* junction between AlGaAs (Al fraction 0.3125) and AlGaAs (Al fraction 0.4375), pseudomorphic on GaAs(110): ML-HSE06 + spin-orbit coupling (remark: this method failed a lab check) conduction band offset (Al0.4375Ga0.5625As relative to Al0.3125Ga0.6875As) 0.12 eV
* junction between InGaAs (In fraction 0.4375) and GaAsSb (Sb fraction 0.5), pseudomorphic on Si(001): ML-HSE06 + spin-orbit coupling (remark: this method failed a lab check) conduction band offset (GaAs0.5Sb0.5 relative to In0.4375Ga0.5625As) 0.40 eV
* junction between In0.4375Al0.4375Ga0.125P0.625Sb0.375 and In0.375Al0.375Ga0.25As0.5Sb0.5, pseudomorphic on In0.875Al0.125As(001): ML-HSE06 + spin-orbit coupling (remark: this method failed a lab check) conduction band offset (In0.375Al0.375Ga0.25As0.5Sb0.5 relative to In0.4375Al0.4375Ga0.125P0.625Sb0.375) -0.18 eV
* junction between InGaAs (In fraction 0.25) and In0.0625Ga0.9375As0.625Sb0.375, pseudomorphic on GaAs(001): ML-HSE06 + spin-orbit coupling (remark: this method failed a lab check) conduction band offset (In0.0625Ga0.9375As0.625Sb0.375 relative to In0.25Ga0.75As) 0.30 eV
* Si0.3125Ge0.6875/GaAs on GaAs(001): ML-HSE06 + spin-orbit coupling (remark: this method failed a lab check) conduction band offset (GaAs relative to Si0.3125Ge0.6875) 0.06 eV
* junction between In0.1875Ga0.8125As0.6875Sb0.3125 and GaAsSb (Sb fraction 0.25), pseudomorphic on In0.3125Ga0.6875As(001): ML-HSE06 + spin-orbit coupling (remark: this method failed a lab check) conduction band offset (GaAs0.75Sb0.25 relative to In0.1875Ga0.8125As0.6875Sb0.3125) 0.07 eV
* CdTe/CdS0.125Se0.125Te0.75 on CdTe(001): ML-HSE06 + spin-orbit coupling (remark: this method failed a lab check) conduction band offset (CdS0.125Se0.125Te0.75 relative to CdTe) -0.26 eV
* junction between MgCdSe (Mg fraction 0.5625) and InAlAs (In fraction 0.25), pseudomorphic on GaAs(001): ML-HSE06 + spin-orbit coupling (remark: this method failed a lab check) conduction band offset (In0.25Al0.75As relative to Mg0.5625Cd0.4375Se) 0.41 eV
* junction between GaAsP (P fraction 0.375) and SiGe (Ge fraction 0.28125), pseudomorphic on GaAs(001): ML-HSE06 + spin-orbit coupling (remark: this method failed a lab check) conduction band offset (Si0.71875Ge0.28125 relative to GaAs0.625P0.375) -0.61 eV
* junction between AlGaAs (Al fraction 0.75) and InGaP (In fraction 0.8125), pseudomorphic on In0.625Ga0.375P(001): ML-HSE06 + spin-orbit coupling (remark: this method failed a lab check) conduction band offset (In0.8125Ga0.1875P relative to Al0.75Ga0.25As) -0.38 eV
* junction between AlAsSb (Sb fraction 0.5) and InAsP (P fraction 0.5), pseudomorphic on InSb(001): ML-HSE06 + spin-orbit coupling (remark: this method failed a lab check) conduction band offset (InAs0.5P0.5 relative to AlAs0.5Sb0.5) -0.77 eV
* In0.375Al0.125Ga0.5P/Al0.6875Ga0.3125As0.5625P0.4375 on InP(001): ML-HSE06 + spin-orbit coupling (remark: this method failed a lab check) conduction band offset (Al0.6875Ga0.3125As0.5625P0.4375 relative to In0.375Al0.125Ga0.5P) -0.11 eV
* AlSb/AlAs0.3125Sb0.6875 on In0.25Al0.75Sb(001): ML-HSE06 + spin-orbit coupling (remark: this method failed a lab check) conduction band offset (AlAs0.3125Sb0.6875 relative to AlSb) -0.32 eV
* InAs0.125P0.5625Sb0.3125/InAs0.9375Sb0.0625 on InP(001): ML-HSE06 + spin-orbit coupling (remark: this method failed a lab check) conduction band offset (InAs0.9375Sb0.0625 relative to InAs0.125P0.5625Sb0.3125) -0.38 eV
* junction between Al0.6875Ga0.3125P0.375Sb0.625 and In0.9375Al0.0625As0.4375P0.5625, pseudomorphic on InP(001): ML-HSE06 + spin-orbit coupling (remark: this method failed a lab check) conduction band offset (In0.9375Al0.0625As0.4375P0.5625 relative to Al0.6875Ga0.3125P0.375Sb0.625) -0.68 eV
* junction between Hg0.4375Zn0.25Cd0.3125Te and Cd0.75Mg0.25Se0.0625Te0.9375, pseudomorphic on Hg0.6875Zn0.3125Se(001): ML-HSE06 + spin-orbit coupling (remark: this method failed a lab check) conduction band offset (Cd0.75Mg0.25Se0.0625Te0.9375 relative to Hg0.4375Zn0.25Cd0.3125Te) 0.54 eV
* junction between GaAsP (P fraction 0.6875) and InGaSb (In fraction 0.1875), pseudomorphic on In0.4375Ga0.5625As(001): ML-HSE06 + spin-orbit coupling (remark: this method failed a lab check) conduction band offset (In0.1875Ga0.8125Sb relative to GaAs0.3125P0.6875) 0.28 eV
* junction between GaAs and Al0.75Ga0.25As0.625P0.375, pseudomorphic on InAs(110): ML-HSE06 + spin-orbit coupling (remark: this method failed a lab check) conduction band offset (Al0.75Ga0.25As0.625P0.375 relative to GaAs) 0.60 eV
* junction between InAsP (P fraction 0.5625) and InP, pseudomorphic on AlP(110): ML-HSE06 + spin-orbit coupling (remark: this method failed a lab check) conduction band offset (InP relative to InAs0.4375P0.5625) 0.20 eV
* junction between GaPSb (Sb fraction 0.5625) and AlPSb (Sb fraction 0.625), pseudomorphic on InP(001): ML-HSE06 + spin-orbit coupling (remark: this method failed a lab check) conduction band offset (AlP0.375Sb0.625 relative to GaP0.4375Sb0.5625) -0.01 eV
* junction between Al0.625Ga0.375As0.125Sb0.875 and InGaAs (In fraction 0.75), pseudomorphic on InP(001): ML-HSE06 + spin-orbit coupling (remark: this method failed a lab check) conduction band offset (In0.75Ga0.25As relative to Al0.625Ga0.375As0.125Sb0.875) -1.07 eV
* InAs0.875Sb0.125/CdS0.75Te0.25 on GaSb(001): ML-HSE06 + spin-orbit coupling (remark: this method failed a lab check) conduction band offset (CdS0.75Te0.25 relative to InAs0.875Sb0.125) 0.46 eV
* junction between Si0.84375Ge0.125Sn0.03125 and Si, pseudomorphic on Si0.25Ge0.75(001): ML-HSE06 + spin-orbit coupling (remark: this method failed a lab check) conduction band offset (Si relative to Si0.84375Ge0.125Sn0.03125) -0.17 eV
* junction between In0.25Ga0.75As0.6875Sb0.3125 and In0.4375Al0.3125Ga0.25As, pseudomorphic on InP(001): ML-HSE06 + spin-orbit coupling (remark: this method failed a lab check) conduction band offset (In0.4375Al0.3125Ga0.25As relative to In0.25Ga0.75As0.6875Sb0.3125) 0.11 eV
* junction between SiGe (Ge fraction 0.6875) and Ge, pseudomorphic on ZnS0.0625Se0.8125Te0.125(110): ML-HSE06 + spin-orbit coupling (remark: this method failed a lab check) conduction band offset (Ge relative to Si0.3125Ge0.6875) 0.03 eV
* Cd0.25Mg0.75S0.625Se0.375/In0.375Al0.625As on AlAs0.25P0.75(001): ML-HSE06 + spin-orbit coupling (remark: this method failed a lab check) conduction band offset (In0.375Al0.625As relative to Cd0.25Mg0.75S0.625Se0.375) 0.05 eV
* junction between Ge and SiGe (Ge fraction 0.21875), pseudomorphic on Ge(110): ML-HSE06 + spin-orbit coupling (remark: this method failed a lab check) conduction band offset (Si0.78125Ge0.21875 relative to Ge) -0.33 eV
* junction between GaAsSb (Sb fraction 0.0625) and In0.625Al0.25Ga0.125As0.1875P0.8125, pseudomorphic on In0.125Al0.875As(001): ML-HSE06 + spin-orbit coupling (remark: this method failed a lab check) conduction band offset (In0.625Al0.25Ga0.125As0.1875P0.8125 relative to GaAs0.9375Sb0.0625) 0.26 eV
* junction between SiSn (Sn fraction 0.03125) and SiGe (Ge fraction 0.125), pseudomorphic on GaAs(110): ML-HSE06 + spin-orbit coupling (remark: this method failed a lab check) conduction band offset (Si0.875Ge0.125 relative to Si0.96875Sn0.03125) 0.03 eV
* junction between SiGe (Ge fraction 0.78125) and GeSn (Sn fraction 0.0625), pseudomorphic on ZnSe(001): ML-HSE06 + spin-orbit coupling (remark: this method failed a lab check) conduction band offset (Ge0.9375Sn0.0625 relative to Si0.21875Ge0.78125) -0.06 eV
* junction between CdZnO (Cd fraction 0.125) and In0.3125Al0.4375Ga0.25N, pseudomorphic on GaN(10−10): ML-HSE06 + spin-orbit coupling (remark: this method failed a lab check) conduction band offset (In0.3125Al0.4375Ga0.25N relative to Cd0.125Zn0.875O) 0.28 eV
* junction between SiGe (Ge fraction 0.40625) and SiGe (Ge fraction 0.5), pseudomorphic on Si0.75Ge0.25(001): ML-HSE06 + spin-orbit coupling (remark: this method failed a lab check) conduction band offset (Si0.5Ge0.5 relative to Si0.59375Ge0.40625) 0.04 eV